Estimated by a model fitted to DFT

Within ML-r2SCAN+rVV10, tetragonal Bi2O2Se(101)/trigonal Tm2O2S(0001) is found to have a separation work of 0.56 J/m^2.
cubic TaIr3(100)/cubic YIr2(111) was studied in ML-r2SCAN+rVV10, where its separation work equals 4.44 J/m^2.
cubic LaRu2(111)/rhombohedral Zr3O(0001) was studied in ML-r2SCAN+rVV10, where its separation work equals 2.83 J/m^2.
tetragonal NbP(001)/Fe2P-type Pd2Si(10-10) was studied in ML-r2SCAN+rVV10, where its separation work equals 4.36 J/m^2.
Within ML-r2SCAN+rVV10, Sc(0001) in contact with fluorite-type CoSi2(110) (remark: this method has passed no lab check, and failed one on pairs that react) is found to have an ideal work of separation (W_sep) of 4.26 J/m^2.
body-centered cubic Mo(100)/SiO2(001) (P4_12_12) was studied in ML-r2SCAN+rVV10 (remark: this method failed a lab check: work of separation), where its separation work equals 2.47 J/m^2.
Fm-3m Au(100) on I41md NbP(001) was studied in ML-r2SCAN+rVV10, where its separation work equals 3.59 J/m^2.
Within ML-r2SCAN+rVV10, bct In(101)/body-centered cubic W(110) is found to have a separation work of 3.02 J/m^2.
Imm2 Cu2GeTe3(121) on P-31m Ta2N(11-2-1) was studied in ML-r2SCAN+rVV10, where its separation work equals 2.43 J/m^2.
Within ML-r2SCAN+rVV10, Fm-3m ThN(100) on R-3c Al2O3(11-23) (remark: this method failed a lab check: work of separation) is found to have a separation work of 2.33 J/m^2.
Within ML-r2SCAN+rVV10, Fm-3m Na2S(111) on Fm-3m ZrO2(111) is found to have a separation work of 0.33 J/m^2.
δ-TaNi3(001)/B1 ErAs(100) was studied in ML-r2SCAN+rVV10, where its separation work equals 2.6 J/m^2.
F-43m YNiBi(100) on Fm-3m HgF2(100) was studied in ML-r2SCAN+rVV10, where its separation work equals 3.13 J/m^2.
Fm-3m Pb(110) on P42/mnm RuIn3(101) was studied in ML-r2SCAN+rVV10 (remark: this method failed a lab check: work of separation), where its separation work equals 1.48 J/m^2.
Within ML-r2SCAN+rVV10, orthorhombic NiSi(111)/chalcopyrite AgInTe2(110) (remark: this method failed a lab check: work of separation) is found to have a separation work of 1.46 J/m^2.
I4/mmm MoSi2(110) on I41/amd YSi2(103) was studied in ML-r2SCAN+rVV10, where its separation work equals 2.29 J/m^2.